Machine-learning estimates, not calculations

MgO (Fm-3m), nearest-neighbor pair of interstitial chlorine and a Cu_Mg substitution by ML-HSE06 (remark: shallow levels aren't counted) → -1/-2 ionization level above the VBM 4.94 eV
wurtzite AlN (P63mc), Ni on the Al sublattice and the V_Al defect side by side by surrogate HSE06 (remark: shallow levels aren't counted) → location of ε(+1/0) above the valence band edge 0.85 eV
4H-SiC (P6$_{3}$mc), Si-site vanadium complexed with a Cu interstitial defect by ML-predicted HSE06 (remark: shallow levels aren't counted) → transition level above valence band (+2/+1) 0.59 eV
wurtzite ZnO, C substituting for O and a single Be atom replacing Zn side by side by estimated HSE06 (remark: shallow levels aren't counted) → +4/+2 ionization level above the VBM 0.68 eV